Within ML-r²SCAN, largely disordered AuHf on amorphous Al2O3 (remark: a learned potential made the glass; this method failed a lab check) is found to have an eWF of 3.76 eV. Within ML-r²SCAN, largely disordered InCo on amorphous ZrO2 (remark: a learned potential made the glass; this method failed a lab check) is found to have an eWF of 4.04 eV. Within ML-r²SCAN, crystalline NbZr on amorphous ZrO2 (remark: a learned potential made the glass; this method failed a lab check) is found to have an eWF of 3.65 eV. HfRe on amorphous SiO2 was studied in ML-r²SCAN (remark: a learned potential made the glass; this method failed a lab check), where its eWF equals 3.71 eV. Within ML-r²SCAN, crystalline Sc3AlN4 on amorphous ZrO2, with 7 interfacial O atoms per nm² (remark: a learned potential made the glass; this method failed a lab check) is found to have an eWF of 4.00 eV. Within ML-r²SCAN, crystalline W3VN4 on amorphous SiO2 (remark: a learned potential made the glass; this method failed a lab check) is found to have an eWF of 4.95 eV. Within ML-r²SCAN, Cu3Ta on amorphous HfO2 (remark: a learned potential made the glass; this method failed a lab check) is found to have an eWF of 3.92 eV. Within ML-r²SCAN, crystalline WAlN2 on amorphous HfSiO4 (remark: a learned potential made the glass; this method failed a lab check) is found to have an eWF of 4.30 eV. crystalline HfZrN2 on amorphous HfSiO4 with 2 O/nm² between them was studied in ML-r²SCAN (remark: a learned potential made the glass; this method failed a lab check), where its eWF equals 4.16 eV. Within ML-r²SCAN, SbFe on amorphous Al2O3 (remark: a learned potential made the glass; this method failed a lab check) is found to have an eWF of 4.69 eV. CaPd on amorphous ZrO2 was studied in ML-r²SCAN (remark: a learned potential made the glass; this method failed a lab check), where its eWF equals 3.58 eV. Within ML-r²SCAN, TiLa on amorphous SiO2 (remark: a learned potential made the glass; this method failed a lab check) is found to have an eWF of 3.07 eV. Within ML-r²SCAN, Pt3Pd on amorphous HfSiO4 (remark: a learned potential made the glass; this method failed a lab check) is found to have an eWF of 5.38 eV. crystalline WAlN2 on amorphous ZrO2 with 4.5 O/nm² between them was studied in ML-r²SCAN (remark: a learned potential made the glass; this method failed a lab check), where its eWF equals 4.10 eV. Within ML-r²SCAN, crystalline Zr3MoN4 on amorphous HfO2, with 4.5 interfacial O atoms per nm² (remark: a learned potential made the glass; this method failed a lab check) is found to have an eWF of 4.45 eV. Within ML-r²SCAN, LuY on amorphous SiO2 (remark: a learned potential made the glass; this method failed a lab check) is found to have an eWF of 3.25 eV. AlPb on amorphous HfO2 was studied in ML-r²SCAN (remark: a learned potential made the glass; this method failed a lab check), where its eWF equals 3.61 eV. crystalline Zr3ScC4 on amorphous ZrO2 was studied in ML-r²SCAN (remark: a learned potential made the glass; this method failed a lab check), where its eWF equals 3.63 eV. Within ML-r²SCAN, Ag3Tc on amorphous Al2O3 (remark: a learned potential made the glass; this method failed a lab check) is found to have an eWF of 4.13 eV. Within ML-r²SCAN, BaSi3 on amorphous Al2O3 (remark: a learned potential made the glass; this method failed a lab check) is found to have an eWF of 3.35 eV. Within ML-r²SCAN, V3Re on amorphous HfO2 (remark: a learned potential made the glass; this method failed a lab check) is found to have an eWF of 3.82 eV. Within ML-r²SCAN, crystalline Hf3VN4 on amorphous HfO2 (remark: a learned potential made the glass; this method failed a lab check) is found to have an eWF of 3.58 eV. Within ML-r²SCAN, largely disordered NbTi on amorphous HfO2 with 4.5 O/nm² between them (remark: a learned potential made the glass; this method failed a lab check) is found to have an eWF of 3.72 eV. Within ML-r²SCAN, Pt3Sn on amorphous HfO2, with 7 interfacial O atoms per nm² (remark: a learned potential made the glass; this method failed a lab check) is found to have an eWF of 5.89 eV.